Task: estimate the ML-r²SCAN result for monoclinic barium cuprate (C2/m).
Answer: high-frequency dielectric constant ε∞ 4.93